A fitted model's guesses for known or invented materials (not simulated directly)

| crystal | space group | case | functional | remark | result |
|---|---|---|---|---|---|
| Ga6S10Te5 | I41md | - | ML-r2SCANh | without LO-TO splitting | highest Γ-point phonon frequency 417 1/cm |
| AlGaAs2(001)/CoSi interface | - | - | ML-DFT-r2SCAN | - | interfacial energy per unit area (γ_int) 1.90 J m⁻² |
| Sr2Hf3O8 | C2/m | N on O's site | ML-DFT-HSE06 | further charges may be stable | (0/-) CTL above the VBM 2.07 eV |
| HfPt2Se6 | P-3m1 | (0001) facet | ML-DFT-r2SCAN | - | IP 5.65 eV |
| CeGaIn4 | Cmmm | (010) facet | ML-RPBE | - | ΔE_CO* (RPBE) -0.44 eV |
| ordered MgGa0.5Al4.5 | P4/mmm | (001) facet | ML-DFT-PBEsol | - | workfunction 4.11 eV |
| Be2Cd7S6Se3 | C2/c | - | ML-r2SCAN+rVV10 | - | conduction-band effective mass 0.197 m₀ |
| C6H12CaMnO12 | C2/c | - | ML-r2SCAN+U | - | formation energy -1.20 eV atom⁻¹ |
| Au2NiTi | Pmmn | - | ML-DFT-r2SCAN | - | intraband plasma frequency 3.70 eV |
| In0.4375Al0.5625As0.875P0.125/InP1−xSbx (x = 0.1875) heterostructure on a (001) InP substrate | - | - | ML-HSE06 with spin–orbit coupling | this method failed a lab check | conduction-band offset (InP0.8125Sb0.1875 minus In0.4375Al0.5625As0.875P0.125) -0.44 eV |
| Zr(0001) on SrMoO4(112) (scheelite structure) | - | - | ML-r2SCAN+rVV10 | this method failed a lab check | ideal work of separation (W_sep) 2.51 J m⁻² |
| Ag2Au3Rb | Cmmm | (100) facet | ML-DFT-r2SCAN | - | E_surf 0.68 J m⁻² |
| Fe3GaIr4 | Pmmm | - | ML-DFT-r2SCAN | - | formation energy -0.25 eV atom⁻¹ |
| amorphous Si65Fe35 oxynitride with 40% N | - | - | ML-DFT-r2SCAN | a learned potential made the glass | DC dielectric constant 8.4 |
| Cs2O7SrV2 | C2/c | - | ML-r2SCANh | - | static relative permittivity 8.1 |
| Ca3Pd6Sb5 | Immm | - | ML-DFT-r2SCAN | - | formation energy -0.80 eV atom⁻¹ |
| Mn in Cu at 850 K | - | - | ML-DFT-r2SCAN | - | free energy of grain boundary segregation -0.23 eV |
| ordered CdTe0.25S0.75 | P-43m | V_S migration, ion charge: -2, path: the easiest | ML-HSE06 on a learned potential's paths | - | activation barrier for hopping 1.16 eV |
| CsNbSe2 | P63/mmc | - | ML-r2SCAN and r2SCAN+rVV10 | - | ion-clamped dielectric constant 11.6 |
| InNi4Zn5 | P4/mmm | - | ML-DFT-r2SCAN | - | bulk elastic modulus 133 GPa |
| MnZn5 | Immm | - | ML-DFT-r2SCAN | - | intrinsic resistivity at 300 K 20.1 μΩ·cm |
| hexagonal BeO(10-10) grown on α-GaGeTe(0001) | - | - | ML-r2SCAN+rVV10 | this method failed a lab check | separation work 0.30 J m⁻² |
| Al2GeS | I-42d | (110) facet | ML-DFT-r2SCAN | - | IP 5.25 eV |
| Nb4S3SeSi | I4/mcm | paired S-on-Si and Si-on-S antisites, charge: 0 | ML-DFT-r2SCAN | - | energy cost of swapping two nearby atoms 2.74 eV |
| amorphous Sb oxynitride with 29% N | - | - | an ML model of a learned potential | - | mass density ρm 5.08 g/cm³ |
| Ag0.51As0.49 glass | - | - | ML-r2SCAN+rVV10 | a learned potential made the glass | material density 7.47 g/cm³ |
| Bi (bismuth) | R-3m | Ba at infinite dilution | ML-r2SCAN+rVV10 | - | ΔH_sol (elemental solute reference) -1.31 eV |
| I4/mmm HfH2(112) on R3m BaTiO3(11-20) | - | - | ML-r2SCAN+rVV10 with HSE06 band edges | this method failed a lab check | n-type Schottky barrier height 0.23 eV |
| Mn3BeO6 | R-3 | - | ML-r2SCAN+U | - | hole mass 3.4 m₀ |
| Cr in Cu at 650 K | - | - | ML-DFT-r2SCAN | - | free energy of grain boundary segregation -0.30 eV |
| CrTe2 (chromium ditelluride) | Cmc21 | (100) facet | ML-DFT-r2SCAN | - | workfunction 5.26 eV |
| crystalline Nb3MoC4 on amorphous Al2O3 | - | - | ML-DFT-r2SCAN | a learned potential made the glass; this method failed a lab check | effective gate work function φm,eff 4.10 eV |